# Neural-network predictions for materials that may not exist (not simulated directly)

Crystal & Space group & Theory & Average electron effective mass [m0] \\
\hline
Tl$_{2}$PbGeI$_{6}$ & C2/m & ML-r²SCAN+rVV10 & 0.32 \\
Rb$_{2}$OsO$_{2}$F$_{4}$ & I4/mmm & ML-r²SCAN+rVV10 & 8.1 \\
Tl$_{4}$ZnI$_{6}$ & P4/mnc & ML-r²SCAN+rVV10 & 0.44 \\
GeN2S2 & C2/m & ML-r²SCAN+rVV10 & 0.59 \\
Cs$_{2}$HgTe$_{2}$ & P4$_{2}$ & ML-r²SCAN+rVV10 & 0.58 \\
TlSc(SO$_{4}$)$_{2}$ & P$\bar{3}$m1 & ML-r2SCAN meta-GGA & 1.51 \\
ZnC$_{2}$S$_{2}$O$_{6}$Sr$_{6}$ & R$\bar{3}$ & ML-r²SCAN+rVV10 & 0.97 \\
HfMg$_{2}$Sn$_{2}$GeSe$_{11}$ & P$\bar{1}$ & ML-r²SCAN+rVV10 & 0.49 \\
BaSr2La2Cu2PtO10 & Cm & ML-r2SCAN meta-GGA & 4.8 \\
EuAgSF & P4/nmm & ML-r2SCAN meta-GGA & 0.36 \\
LiZnAsO4 & I-4 & ML-r2SCAN meta-GGA & 0.48 \\
RbSrI$_{2}$Br & Cmcm & ML-r²SCAN+rVV10 & 0.53 \\